Fe10TePd6Pt6Rh9 in No. 221 by ML-r2SCAN => formation energy -0.20 eV/atom